Surrogate-model predictions

We ran estimated HSE06 on Fe_Al-Ba_Al in corundum (aluminum oxide) and found that its binding energy (positive if they attract) (Ba_Al(-1) + Fe_Al(-1) → Ba_Al–Fe_Al(-2)) is -0.15 eV. When Te_C-S_C in 4H-silicon carbide is calculated with ML-predicted HSE06, the binding energy (positive if they attract) (S_C(0) + Te_C(0) → S_C–Te_C(0)) is 0.2 eV. When a vanadium interstitial defect neighboring a C atom occupying a Hf lattice site in monoclinic hafnia (P2_1/c) is calculated with ML-estimated HSE06, the binding energy (positive if they attract) (C_Hf(-4) + vanadium_i(-1) → C_Hf–vanadium_i(-5)) is 2.48 eV. We ran surrogate HSE06 on Y_Ga-Si_Ga in gallium nitride (GaN) and found that its binding energy (positive if they attract) (between neutral defects) is 0.14 eV. We ran estimated HSE06 on Ge on Zn's site next to Si on Zn's site in InGaZnO4 (P2/m) (an ordered alloy) and found that its binding energy (positive if they attract) (Fermi level at mid-gap) is -1.2 eV. We ran ML-estimated HSE06 on Fe_i-Ca_Zr in monoclinic zirconium dioxide and found that its binding energy (positive if they attract) (Ca_Zr(-2) + Fe_i(+2) → Ca_Zr–Fe_i(0)) is 1.32 eV. When H_i-B_Ga in monoclinic gallium(III) oxide is calculated with estimated HSE06, the binding energy (positive if they attract) (B_Ga(0) + H_i(+1) → B_Ga–H_i(+1)) is 0.57 eV. We ran ML-estimated HSE06 on a vacancy of Si next to interstitial Fe in diamond cubic Si (Fd-3m) and found that its binding energy (positive if they attract) (v_Si(-2) + Fe_i(0) → v_Si–Fe_i(-2)) is 1.92 eV.